Machine-learning estimates, not calculations

ML-estimated HSE06 gives As on the C sublattice as a nearest neighbour of one Ru atom in place of a host Si atom in 4H-SiC (remark: shallow levels aren't counted) an energy of the +3/+2 transition below the conduction band bottom of 2.83 eV.
estimated HSE06 predicts that Cd substituting for Si directly beside Lu on the Si sublattice in beta-Si3N4 [P63/m] (remark: shallow levels aren't counted) has a transition level above valence band (0/-1) of 0.93 eV.
surrogate HSE06 predicts that chlorine substituting for germanium paired with an extra, interstitial nitrogen atom in diamond-cubic Ge [Fd-3m] (remark: shallow levels aren't counted) has a +1/0 thermodynamic level (from VBM) of 0.53 eV.
ML-predicted HSE06 gives a nearest-neighbor pair of tin in place of one hafnium atom and bromine in place of one oxygen atom in HfSiO4 [I41/amd] a binding energy (positive if they attract) (Br_O(+1) + Sn_Hf(0) → Br_O–Sn_Hf(+1)) of 0.39 eV.
ML-estimated HSE06 gives a complex of S substituting for O and W substituting for In at nearest-neighbour separation in bixbyite In2O3 [Ia-3] an energy gain upon S_O(0) + W_In(+3) → S_O–W_In(+3) of -0.03 eV.
ML-predicted HSE06 predicts that Hf at a site normally held by Al adjacent to Cl occupying one As site in zinc-blende AlAs has a binding energy (positive if they attract) (between neutral defects) of 0.88 eV.
surrogate HSE06 gives a H_i interstitial beside a W atom occupying a Zr site in monoclinic ZrO2 [P21/c] a binding energy of the 0 complex of 1.1 eV.
ML-HSE06 gives the P interstitial carrying total charge +5 in AlN [P63mc] (wurtzite) a kinetic barrier to long-range diffusion of 3.08 eV.
estimated r2SCAN predicts that Sr atom at an interstitial site with charge +2 in GaN (wurtzite) has a rate-limiting migration barrier of 1.14 eV.
ML-estimated HSE06 predicts that the nearest-neighbour pair of the Hf vacancy and La on the Hf sublattice in monoclinic HfO2 [P21/c] (remark: shallow levels aren't counted) has a -1/-3 charge-state transition energy above the VBM of 2.14 eV.
ML-estimated HSE06 predicts that Mg on B's site next to Zr on B's site in h-BN [P63/mmc] has an energy released by the reaction Mg_B(0) + Zr_B(+1) → Mg_B–Zr_B(+1) of 1.12 eV.
ML-r2SCAN predicts that the 0 state of Ar interstitial in Y2O3 [Ia-3] (bixbyite) has a kinetic barrier to long-range diffusion of 1.01 eV.
ML-r2SCAN gives interstitial Ge in charge state +2 in BAs (zinc-blende) an energy barrier for diffusion (excluding formation) of 1.91 eV.
estimated r2SCAN predicts that Be atom at an interstitial site [+2] in rutile GeO2 has an activation energy for migration of 0.62 eV.
ML-HSE06 gives Si on the O site next to a Be atom at an interstitial site in crystalline InGaZnO4, with Ga and Zn ordered in rows (remark: shallow levels aren't counted) an energy of the +2/0 transition above the valence band top of 1.63 eV.
ML-estimated HSE06 predicts that the Si-on-Ga substitution in the first coordination shell of Al at a site normally held by Ga in zinc-blende GaAs [F-43m] has an energy lowering upon pairing, Al_Ga(0) + Si_Ga(+1) → Al_Ga–Si_Ga(+1) of -0.02 eV.
estimated HSE06 predicts that Ba_int(+2) in Al2O3 [C2/m] (θ-phase) has a hopping barrier for long-range diffusion of 1.26 eV.
ML-estimated HSE06 predicts that Mn on W's site next to a vacancy of S in 2H-WS2 [P63/mmc] has a E_B (neutral) of 0.4 eV.
ML-predicted HSE06 gives substitutional vanadium adjacent to an interstitial Mn atom in Si a pair binding energy (EF at midgap, energy released on pairing) of 1.15 eV.
surrogate HSE06 gives I substituting N and migrating via a N vacancy, q = +3 in orthorhombic Si2N2O a rate-limiting migration barrier of 4.56 eV.
ML-HSE06 gives a N_O substitution paired with antimony in place of one zinc atom in wurtzite ZnO [P63mc] (remark: shallow levels aren't counted) a thermodynamic charge transition level (+2/+1) from the valence band of 2.13 eV.
ML-predicted HSE06 gives the Na_Si-K_i pair in quartz (SiO2) [P3221] a neutral complex dissociation energy of 8.14 eV.
ML-estimated r2SCAN gives substitutional F on the Te sublattice diffusing with a Te vacancy, q = +1 in CdTe [F-43m] (zinc-blende) a migration energy of 1.64 eV.
ML-HSE06 gives Te at a site normally held by S with the F_S substitutional defect as its nearest neighbour in molybdenite (MoS2) [P63/mmc] a charge-neutral pair binding energy of 0.25 eV.